ML-r²SCAN+rVV10 with HSE06 band edges gives a film of orthorhombic antimony selenide (101) on rhombohedral calcium cyanamide (01-12) a valence-band offset (Sb2Se3 minus CaCN2) of 0.2 eV.
ML-r²SCAN+rVV10 with HSE06 band edges gives R-3m NaInS2(10-14) on Pn-3m Cu2O(110) a valence-band offset (NaInS2 minus Cu2O) of -1.4 eV.
ML-r²SCAN+rVV10 with HSE06 band edges predicts that P4/nmm BaHCl(001) on R-3m CuInO2(01-12) has a valence-band offset (BaHCl minus CuInO2) of -1.0 eV.
ML-r²SCAN+rVV10 with HSE06 band edges gives a film of rhombohedral KErS2(10-14) on hexagonal thallium indium disulfide (0001) (remark: 4f levels left out) a valence-band offset (KErS2 minus TlInS2) of -1.2 eV.
ML-r²SCAN+rVV10 with HSE06 band edges gives a film of trigonal BaMg2Bi2(0001) on tetragonal AlInAs2(100) [zincblende (110)] a valence-band offset (BaMg2Bi2 minus AlInAs2) of 0.7 eV.
ML-r²SCAN+rVV10 with HSE06 band edges predicts that Fm-3m BaS(100) on Fm-3m LiH(100) has a valence-band offset (BaS minus LiH) of -0.2 eV.
ML-r²SCAN+rVV10 with HSE06 band edges gives a film of β-TeO3(0001) on hexagonal boron nitride (0001) a valence-band offset (TeO3 minus BN) of -2.5 eV.
ML-r²SCAN+rVV10 with HSE06 band edges predicts that C2/c V2Se9(110) on R-3m GaGeTe(0001) has a valence-band offset (V2Se9 minus GaGeTe) of -0.9 eV.
ML-r²SCAN+rVV10 with HSE06 band edges gives P-3m1 ZrSe2(0001) on F-43m TiNiSn(100) a valence-band offset (ZrSe2 minus TiNiSn) of 0.0 eV.
ML-r²SCAN+rVV10 with HSE06 band edges gives P63/mmc LiNbO2(0001) on P4mm BaTiO3(100), fit 3 a valence-band offset (LiNbO2 minus BaTiO3) of 3.0 eV.
ML-r²SCAN+rVV10 with HSE06 band edges predicts that Fm-3m PbSe(110) on Pnma BaCu2Se2(001) has a valence-band offset (PbSe minus BaCu2Se2) of 0.0 eV.
ML-r²SCAN+rVV10 with HSE06 band edges predicts that a film of orthorhombic molybdenum trioxide (100) on tetragonal silver aluminum sulfide (101) has a valence-band offset (MoO3 minus AgAlS2) of -2.3 eV.
ML-r²SCAN+rVV10 with HSE06 band edges gives a film of ilmenite-type calcium stannate (01-12) on tetragonal Ca4Sb2O(001) a valence-band offset (CaSnO3 minus Ca4Sb2O) of -4.0 eV.
ML-r²SCAN+rVV10 with HSE06 band edges gives a film of calcium ferrite-type strontium indate (100) on cubic strontium titanate (110), coincidence cell 2 a valence-band offset (SrIn2O4 minus SrTiO3) of -0.5 eV.
ML-r²SCAN+rVV10 with HSE06 band edges predicts that a film of tetragonal copper aluminum disulfide (103) on cubic lead fluoride (111) has a valence-band offset (CuAlS2 minus PbF2) of 2.5 eV.
ML-r²SCAN+rVV10 with HSE06 band edges gives a film of tetragonal cadmium tin arsenide (110) on trigonal calcium magnesium nitride (0001) a valence-band offset (CdSnAs2 minus CaMg2N2) of 0.3 eV.